Estimates for ideal, clean interfaces

| formula | method | remark | interfacial work of separation [J m⁻²] |
|---|---|---|---|
| Hf$_5$Ge$_3$(10$\bar{1}$1)/LaScO$_3$(111) stack | ML-predicted r2SCAN+rVV10 | this method failed a lab check: work of separation | 2.2 |
| B$_6$O(10$\bar{1}$1)/KF(100) stack | ML-predicted r2SCAN+rVV10 | - | 0.89 |
| P4/mbm Ta3B2(110) on P63/mmc Sm(0001) | ML-predicted r2SCAN+rVV10 | - | 3.58 |
| Rh(100)/BeO(10$\bar{1}$0) stack | ML-predicted r2SCAN+rVV10 | this method failed a lab check: work of separation | 1.36 |
| P4/nmm LaCuOS(102) on Fm-3m LiBr(100) | ML-predicted r2SCAN+rVV10 | - | 0.75 |
| Pmmn Cu3Sn(001) on P63/mmc LiO(10-10) | ML-predicted r2SCAN+rVV10 | this method failed a lab check: work of separation | 0.49 |
| MgCu$_2$(100)/ferroelectric orthorhombic ZrO$_2$(100) stack | ML-predicted r2SCAN+rVV10 | this method failed a lab check: work of separation | 1.52 |
| ZrTe$_3$(001)/Co$_2$MnGa(110) stack | ML-predicted r2SCAN+rVV10 | - | 1.76 |
| Pt$_3$Ge(101)/Os(0001) stack | ML-predicted r2SCAN+rVV10 | - | 4.45 |
| Mo$_3$B$_2$(201)/Cu$_2$HgSiTe$_4$(110) stack | ML-predicted r2SCAN+rVV10 | this method failed a lab check: work of separation | 2.08 |
| Pd$_7$Se$_2$(001)/NaHoS$_2$(10$\bar{1}$4) stack | ML-predicted r2SCAN+rVV10 | this method failed a lab check: work of separation | 1.18 |
| Gd$_2$BiO$_2$(001)/Ba$_2$In$_2$O$_5$(100) stack | ML-predicted r2SCAN+rVV10 | this method failed a lab check: work of separation | 3.24 |
| Fm-3m Ca(111) on Cmcm BaZnOS(110) | ML-predicted r2SCAN+rVV10 | this method failed a lab check: work of separation | 1.94 |
| HfB$_2$(11$\bar{2}$0)/ScSe(100) stack | ML-predicted r2SCAN+rVV10 | - | 2.35 |
| TiSi$_2$(001) (Fddd)/MnSb(10$\bar{1}$1) stack | ML-predicted r2SCAN+rVV10 | - | 2.25 |
| NaTmS$_2$(0001)/GaAs(110) stack | ML-predicted r2SCAN+rVV10 | - | 0.27 |
| CuTe(001)/YPd$_3$(100) stack | ML-predicted r2SCAN+rVV10 | - | 1.87 |
| TiSi$_2$(010) (Cmcm)/LiF(100) stack | ML-predicted r2SCAN+rVV10 | this method failed a lab check: work of separation | 0.65 |
| Cu$_2$GeTe$_3$(010)/NaF(100) stack | ML-predicted r2SCAN+rVV10 | this method failed a lab check: work of separation | 0.2 |
| Pnma SrCaSi(100) on P-3m1 Sm2O2S(0001) | ML-predicted r2SCAN+rVV10 | - | 0.74 |
| BaBiO$_3$(111)/Na$_3$OCl(110) stack | ML-predicted r2SCAN+rVV10 | - | 1.02 |
| Cmcm CaAg(001) on P31c Si3N4(10-10) | ML-predicted r2SCAN+rVV10 | this method failed a lab check: work of separation | 2.46 |
| tetragonal MoO$_2$(100)/TiSi$_2$(010) (Cmcm) stack | ML-predicted r2SCAN+rVV10 | - | 2.21 |
| YB$_4$(110)/LaH$_2$(111) stack | ML-predicted r2SCAN+rVV10 | - | 3.15 |
| P-3m1 PtSe2(0001) on I41md NbP(001) | ML-predicted r2SCAN+rVV10 | - | 2.36 |
| TmAu(100)/Pt$_2$Ge$_3$(201) stack | ML-predicted r2SCAN+rVV10 | - | 3.28 |
| Hf$_5$Ge$_3$(10$\bar{1}$0)/bcc W(100) stack | ML-predicted r2SCAN+rVV10 | - | 5.31 |
| V$_3$S(110)/tetragonal BaTiO$_3$(110) stack | ML-predicted r2SCAN+rVV10 | this method failed a lab check: work of separation | 1.85 |
| BaTe$_2$(112)/Ca$_2$SiO$_4$(100) stack | ML-predicted r2SCAN+rVV10 | - | 1.1 |
| ScAlN$_2$(010) [wurtzite (10-10)]/Ga$_2$AsP(100) [zincblende (110)] stack | ML-predicted r2SCAN+rVV10 | - | 1.31 |
| ScNi$_2$(100)/bcc W(110) stack | ML-predicted r2SCAN+rVV10 | - | 4.33 |
| P42/mnm MoO2(101) on Fm-3m Ir(111) | ML-predicted r2SCAN+rVV10 | - | 2.77 |